Surrogate-model predictions

ML-estimated r2SCAN+rVV10 predicts that Fm-3m Ag(111) on Pm-3m ScPd3(100) has an interfacial work of separation of 2.75 J/m2.
ML-estimated r2SCAN+rVV10 predicts that CsCl-type NdCd(100) covered by tetragonal Zr3Te(110) has an interfacial work of separation of 2.8 J/m2.
ML-estimated r2SCAN+rVV10 predicts that cubic LaRu2(111) covered by L12 CuAu3(111) has an interfacial work of separation of 2.72 J/m2.
ML-estimated r2SCAN+rVV10 predicts that orthorhombic ScGe2(001) covered by tetragonal FePt(101) has an interfacial work of separation of 2.89 J/m2.
ML-estimated r2SCAN+rVV10 predicts that L21 Co2FeAl(111) covered by fcc Ag(100) has an interfacial work of separation of 2.54 J/m2.
ML-estimated r2SCAN+rVV10 gives zircon-type ZrSiO4(110) covered by bcc Mo(110) (remark: this method failed a lab check: work of separation) an interfacial work of separation of 1.65 J/m2.
ML-estimated r2SCAN+rVV10 gives bcc Ta(100) covered by A15 Cr3Si(100) an interfacial work of separation of 4.93 J/m2.
ML-estimated r2SCAN+rVV10 predicts that pyrite-type PdSb2(100) covered by monoclinic Ta2Se3(10-1) has an interfacial work of separation of 0.53 J/m2.
ML-estimated r2SCAN+rVV10 gives cubic GaP(110) covered by orthorhombic Ru2Si(010) (remark: this method failed a lab check: work of separation) an interfacial work of separation of 2.79 J/m2.
ML-estimated r2SCAN+rVV10 gives chalcopyrite AgGaTe2(101) covered by hexagonal Ti2InN(10-10) (remark: this method failed a lab check: work of separation) an interfacial work of separation of 0.96 J/m2.
ML-estimated r2SCAN+rVV10 predicts that cubic CoSi(100) covered by tetragonal BaNb4O6(001) has an interfacial work of separation of 2.14 J/m2.
ML-estimated r2SCAN+rVV10 gives fergusonite PrNbO4(22-1) covered by trigonal Co2AlSi2(0001) (remark: this method failed a lab check: work of separation) an interfacial work of separation of 1.42 J/m2.
ML-estimated r2SCAN+rVV10 predicts that tetragonal CuGaSe2(101) covered by cubic YB6(110) (remark: this method failed a lab check: work of separation) has an interfacial work of separation of 1.51 J/m2.
ML-estimated r2SCAN+rVV10 predicts that orthorhombic YGe3(021) covered by fcc Pt(111) has an interfacial work of separation of 3.67 J/m2.
ML-estimated r2SCAN+rVV10 predicts that hexagonal K3Bi(0001) covered by hexagonal Ti(0001) (remark: this method failed a lab check: work of separation) has an interfacial work of separation of 1.01 J/m2.
ML-estimated r2SCAN+rVV10 predicts that C2/c SrGa4O7(100) on P42/mnm SnO2(101) has an interfacial work of separation of 2.22 J/m2.
ML-estimated r2SCAN+rVV10 predicts that cubic NbRuSb(100) covered by hexagonal LaGa2(10-12) (remark: this method failed a lab check: work of separation) has an interfacial work of separation of 2.42 J/m2.
ML-estimated r2SCAN+rVV10 gives P-3m1 TiTe2(0001) on Imm2 Cu2SnTe3(101) an interfacial work of separation of 0.39 J/m2.
ML-estimated r2SCAN+rVV10 predicts that monoclinic Bi2In4S9(100) covered by cubic Si(110) has an interfacial work of separation of 0.99 J/m2.
ML-estimated r2SCAN+rVV10 gives tetragonal Nb5Se4(110) covered by L12 HfIr3(100) an interfacial work of separation of 2.89 J/m2.
ML-estimated r2SCAN+rVV10 predicts that trigonal Li2ZrF6(10-10) covered by rhombohedral AlF3(10-14) has an interfacial work of separation of 0.97 J/m2.
ML-estimated r2SCAN+rVV10 gives tetragonal Ni3P(100) covered by tetragonal TaMoN(001) an interfacial work of separation of 2.44 J/m2.
ML-estimated r2SCAN+rVV10 predicts that antifluorite Rh2P(110) covered by monoclinic Ni3Sn4(100) has an interfacial work of separation of 2.74 J/m2.
ML-estimated r2SCAN+rVV10 gives Fd-3m LaPt2(111) on P-3m1 Ba5Ta4O15(0001) (remark: this method failed a lab check: work of separation) an interfacial work of separation of 2.03 J/m2.
ML-estimated r2SCAN+rVV10 predicts that hexagonal SrAgP(10-10) covered by cubic PbS(100) has an interfacial work of separation of 0.88 J/m2.
ML-estimated r2SCAN+rVV10 predicts that orthorhombic PtO2(010) covered by GaSe(0001) [P63/mmc] has an interfacial work of separation of 0.4 J/m2.
ML-estimated r2SCAN+rVV10 predicts that L10 NbIr(101) covered by tetragonal Nb5Si3(101) has an interfacial work of separation of 4.55 J/m2.
ML-estimated r2SCAN+rVV10 predicts that ilmenite-type CaSnO3(01-12) covered by rhombohedral CuAlO2(01-12) has an interfacial work of separation of 1.28 J/m2.
ML-estimated r2SCAN+rVV10 gives monoclinic CuNbO3(110) covered by monoclinic Ag2SiS3(001) an interfacial work of separation of 0.58 J/m2.
ML-estimated r2SCAN+rVV10 predicts that orthorhombic SrNbO3(010) covered by cubic TaIr3(100) has an interfacial work of separation of 4.04 J/m2.
ML-estimated r2SCAN+rVV10 predicts that α-V3S(100) covered by fluorite-type PtIn2(110) has an interfacial work of separation of 2.41 J/m2.
ML-estimated r2SCAN+rVV10 gives R-3m Ba3Nb2O8(0001) on Fm-3m LaP(100) an interfacial work of separation of 0.42 J/m2.